In place of calculations or measurements, all entries below give a machine-learned model's estimate of what the named method would yield. Some random noise has been added.

In the case of the a-B$_{0.9}$Hf$_{0.1}$O$_{1.55}$/Si(001) interface with an extra Zn atom between lattice sites (remark: an idealized interface; a learned potential made the glass), the interface segregation energy from ML-r²SCAN is -1.09 eV.
As for S on the Ge sublattice at the interface of Ge(111) with an overlayer of PdSi (remark: an idealized interface), the segregation energy with ML-r²SCAN comes out at about -2.1 eV.
The entry for C on a host lattice site at the interface of Mg (hcp) on Ge(001) (remark: an idealized interface) records the ML-r²SCAN segregation energy (energy change on moving the dopant from inside the semiconductor to its most stable interface site) as about -0.6 eV.
For a system consisting of a single Au interstitial at the Re (hcp)/Si(111) interface (remark: an idealized interface), the ML-r²SCAN interface segregation energy (referenced to the dopant inside the semiconductor, negative if the best interface site attracts it) is about -1.5 eV.
For the dopant segregation energy of one Ta atom in an interstitial position at an interface site in the TaSn$_{2}$/Si(001) stack (remark: an idealized interface), ML-r²SCAN yields about -2.2 eV.
For the Mo_i defect at the junction of ScNiSi and Si(001) (remark: an idealized interface), ML-r²SCAN gives the segregation energy (minimum dopant energy over interface sites minus its energy within the semiconductor) as about -1.90 eV.
The segregation energy (negative when the best interface site is more stable than a site inside the semiconductor) for an extra Hf atom between lattice sites at the plane of contact between LaGe and Si(110) (remark: an idealized interface), according to ML-r²SCAN, is -2.5 eV.
As for Te on a host lattice site at the junction of Rh$_{2}$Ge (Co2Si type) and Ge(111) (remark: an idealized interface), the segregation energy with ML-r²SCAN comes out at about -2.21 eV.
Q: What is the ML-r²SCAN segregation energy (final minus initial energy as the dopant leaves the semiconductor interior for the best interface site) for a single C interstitial at the boundary between SiGe(110) and a film of Cu (remark: an idealized interface)? A: -1.4 eV.
For Zr$_{5}$Ge$_{3}$ on Si(001) with one Ga atom in place of a host Si atom at the interface (remark: an idealized interface), the ML-r²SCAN interfacial dopant segregation energy is -1.1 eV.
Note that the ML-r²SCAN interface segregation energy (referenced to the dopant inside the semiconductor, negative if the best interface site attracts it) for TiB (relaxed from COD 9008946) on Si(001) with Zn on the Si sublattice at the interface (remark: an idealized interface) is -1.9 eV.
With ML-r²SCAN, the segregation energy per atom (most stable interface position minus a position inside the semiconductor) for O at an interstitial site in the interfacial region of HfN (rock salt)/SiGe(110) (remark: an idealized interface) is -2.25 eV.
Modelling In on the Si sublattice located at the Si(110)/Pt$_{2}$Sn$_{3}$ boundary (remark: an idealized interface) with ML-r²SCAN, one finds that the segregation energy (dopant energy at the best interface site minus that inside the semiconductor) is -1.54 eV.
Checked the ML-r²SCAN segregation energy per dopant atom for a substitutional Te atom at the interface of Ga on Si(110) (remark: an idealized interface) and got about -2.3 eV.
Note that the ML-r²SCAN segregation energy per dopant atom for one Mo atom in an interstitial position located at the Si(001)/a-ScTaO$_{4}$ boundary (remark: an idealized interface; a learned potential made the glass) is -0.2 eV.
As for the TaB$_{2}$/Si(111) interface with substitutional Sb (remark: an idealized interface), the segregation energy per dopant atom with ML-r²SCAN comes out at about -0.7 eV.
The ML-r²SCAN functional places the solute segregation energy (energy with the dopant at its preferred interface site less that with it in the semiconductor) for the CoSi$_{2}$/Si(110) heterointerface hosting substitutional Te (remark: an idealized interface) at -1.51 eV.
